ML estimates for possibly hypothetical materials.

[ML-r2SCAN with HSE06 band edges] Gd2 Mg2 O5 (No. 2), Gd interstitial, at the chemical potential limit most favorable to the defect (remark: further charges may be stable): ΔH_f (E_F = E_VBM + E_g/2) = 1.26 eV